(110)-oriented CaHg surface [Pm-3m, no. 221] | ML-r2SCAN | work function Φ: 3.12 eV